Compound & System & Functional & Remark & Result \\
\hline
Y3Re on amorphous HfO2 with 2 O/nm² between them & - & ML-r2SCAN meta-GGA & a learned potential made the glass; this method failed a lab check & effective workfunction Φ_eff 3.31 eV \\
amorphous Nb–Si–O (24.8 at.% Nb, 4.4 at.% Si and 70.8 at.% O) & - & ML-r2SCAN+rVV10 & a learned potential made the glass & mass per unit volume 3.84 g/cm^3 \\
sanbornite (barium disilicate) & Si-site Te (Te_Si), at the allowed chemical potentials that minimize its formation energy & ML-r2SCAN with HSE06 band edges & further charges may be stable & defect formation energy E^f for a mid-gap Fermi level 2.40 eV \\
Al0.875In0.125N/Zn0.75Mg0.25O heterostructure on a (10−10) GaN substrate & - & ML-HSE06 + SOC & this method failed a lab check & VBO (In0.125Al0.875N − Mg0.25Zn0.75O) -0.28 eV \\